Machine-learning estimates for known or invented materials

## SnEu3O6 (R-3)
ML-r2SCAN meta-GGA results
ħω_p (max): 0.53 eV